Crystal  Space group  Theory  Result
CrKO2  C2  ML-r2SCAN+rVV10, quasi-harmonic to first order  mean linear thermal expansion at 300 K by r2SCAN 11 10⁻⁶/K
Mn2Al  R-3  ML-r2SCAN+rVV10, quasi-harmonic to first order  mean linear thermal expansion at 300 K by r2SCAN 15 10⁻⁶/K
AlMoS3  R-3  ML-r2SCAN, quasi-harmonic to first order  mean linear thermal expansion at 300 K by r2SCAN 8 10⁻⁶/K
Li2Ni7O14P2Rb  P-1  ML-DFT-r2SCAN  mean linear thermal expansion at 300 K 11 ppm/K
AgBO2  R-3m  ML-DFT-r2SCAN  mean linear thermal expansion at 300 K 8 ppm/K
InPm2  P4/mmm  ML-r2SCAN, quasi-harmonic to first order  mean linear thermal expansion at 300 K by r2SCAN 11 10⁻⁶/K
Au9Sc7  I4/mmm  ML-DFT-r2SCAN  mean linear thermal expansion at 300 K 13 ppm/K
BInRu2W6  P3m1  ML-DFT-r2SCAN  mean linear thermal expansion at 300 K 6 ppm/K
Ir2Y  Cmcm  ML-DFT-r2SCAN  mean linear thermal expansion at 300 K 8 ppm/K
C6H6ClO2PSn  P-1  ML-DFT-r2SCAN  mean linear thermal expansion at 300 K 23 ppm/K
CrFe7  P-6m2  ML-DFT-r2SCAN  mean linear thermal expansion at 300 K 13 ppm/K
AgS4SbSn  Imma  ML-r2SCAN+rVV10, quasi-harmonic to first order  mean linear thermal expansion at 300 K by r2SCAN 11 10⁻⁶/K